Learned estimates of DFT results for real and hypothetical materials (not calculations)

We ran ML-HSE06 on UK2Cl6 (space group P-1) and found that its ion-clamped dielectric constant is 2.71. We ran ML-HSE06 on Fr4SnB4H4Pt (space group P21) and found that its ion-clamped dielectric constant is 4.58. When Al2RbSe3 (space group Cmcm) is calculated with ML-HSE06, the ion-clamped dielectric constant is 4.33. When BH31C36N4F4 (space group Pmn21) is calculated with ML-HSE06, the ion-clamped dielectric constant is 2.90. We ran ML-HSE06 on ordered Mg0.25Zn0.5Cd0.25S (space group I-42m) and found that its ion-clamped dielectric constant is 4.80. When HfZr2Se2Cl4 (space group P63/mmc) is calculated with ML-HSE06, on the structure from r2SCAN+D4, the high-frequency dielectric constant (HSE06) is 8.1. We ran ML-r²SCAN on K2SbBr5 (space group P-1) and found that its electronic contribution to the dielectric constant from r2SCAN is 3.59. We ran ML-r2SCAN and HSE06 on Cu3NiO4 (space group Cmmm) and found that its ion-clamped dielectric constant is 5.57.